# Output of a DFT surrogate

Task: estimate the ML-r2SCAN meta-GGA result for Ba$_3$Ir/SiO$_2$ (remark: a learned potential made the glass).
Answer: W$_{sep}$ (unrelaxed) 2.3 J m-2

Q: What does ML-r2SCAN+U give for Bi2MnTiO6 (space group R3) (at 300 K)?
A: The isotopically pure κ$_{ph}$ is 2.3 W m-1 K-1.

Task: estimate the ML model of a dielectric-dependent hybrid+SOC result for a β-(Al$_{0.625}$Ga$_{0.375}$)$_2$O$_3$/β-Ga$_2$O$_3$ heterostructure on a (001) β-In$_{0.25}$Ga$_{1.75}$O$_3$ substrate (remark: this method failed a lab check).
Answer: conduction band offset ΔE$_c$ (positive if lower in β-Al$_{1.25}$Ga$_{0.75}$O$_3$) -1.1 eV

Q: What does ML-r2SCAN meta-GGA give for tetragonal Ag$_2$CdGeSe$_4$ (space group I-4)?
A: The directionally averaged lattice thermal conductivity κ$_l$ at 300 K for a monoisotopic composition (Peierls–Boltzmann equation, r2SCAN) is 0.4 W m-1 K-1.

Task: estimate the ML-r2SCAN meta-GGA result for a (130)-oriented orthorhombic Ta$_3$CAs surface (space group Cmcm).
Answer: vacuum work function 4.0 eV

Task: estimate the ML-r2SCAN meta-GGA result for a (001)-oriented monoclinic Sr$_4$RhPt surface (space group C2/m).
Answer: meta-GGA (r2SCAN) adsorption energy for *C 3.2 eV

Q: What does ML-HSE06 hybrid DFT give for a (621)-oriented orthorhombic K$_2$Zn$_5$As$_4$ surface (space group Cmcm) (from the bulk band edges)?
A: The E$_{vac}$ − E$_{VBM}$ is 3.7 eV.

Task: estimate the ML-r2SCAN meta-GGA result for the (110) surface of BaAgScSe3 (space group P4/mnc) (from the bulk band edges).
Answer: E$_{vac}$ − E$_{VBM}$ 3.8 eV